Estimated by a model fitted to DFT

We ran surrogate HSE06 on an empty Al lattice site with the Al vacancy as its nearest neighbour in wurtzite AlN (remark: shallow levels aren't counted) and found that its -3/-4 level below the conduction band minimum is 2.31 eV.
We ran surrogate HSE06 on the Ta_Ga-Fe_i pair in wurtzite GaN and found that its binding energy of the neutral pair is 0.65 eV.
When the Mo_C-Pt_C pair in 4H-SiC is calculated with surrogate HSE06, the energy released by the reaction Mo_C(0) + Pt_C(0) → Mo_C–Pt_C(0) is 1.15 eV.
When an interstitial O atom next to a vacant B site in cubic BAs (F-43m) is calculated with ML-HSE06, the binding energy (positive if they attract) (v_B(-1) + O_i(0) → v_B–O_i(-1)) is 1.63 eV.
We ran ML-predicted HSE06 on Be on Al's site next to Ti on Al's site in α-Al2O3 (remark: shallow levels aren't counted) and found that its ε(-1/-2) above the valence band maximum is 6.82 eV.
When a nearest-neighbor pair of a Cu_i interstitial and S in place of one O atom in baddeleyite (ZrO2) is calculated with ML-HSE06 (remark: shallow levels aren't counted), the charge transition level (+1/-1) below the conduction band minimum is 0.65 eV.
We ran surrogate HSE06 on the Sc_Hf-N_i complex in monoclinic HfO2 and found that its binding energy in the neutral charge state is 2.57 eV.
When a nearest-neighbor pair of tellurium on the oxygen site and potassium replacing a scandium atom in cubic Sc2O3 (Ia-3) is calculated with ML-HSE06, the E_B (neutral) is 3.22 eV.
We ran ML-estimated HSE06 on Nb atom at an interstitial site, q = +2 in In2O3 (Ia-3) (bixbyite) and found that its migration energy is 1.74 eV.
When the nearest-neighbour configuration of Hf at a site normally held by Ga and one Nb atom in place of a host Ga atom in ZB GaAs is calculated with surrogate HSE06, the equilibrium binding energy at mid-gap is 0.12 eV.
We ran ML-HSE06 on a complex of a Hf-for-Ge substitution and interstitial vanadium in alpha-quartz GeO2 (remark: shallow levels aren't counted) and found that its (-/0) thermodynamic transition level above the valence band edge is 4.97 eV.
We ran estimated HSE06 on the P_Si-Na_i pair in α-quartz SiO2 (remark: shallow levels aren't counted) and found that its energy of the 0/-2 transition above the valence band top is 7.5 eV.